A fitted model's guesses for known or invented materials (not first-principles results)

ML-r2SCAN+rVV10 with HSE06 band edges gives the Ta(110)/monolayer WSi2N4 junction (remark: this method failed a lab check) an electron barrier height of 1.29 eV.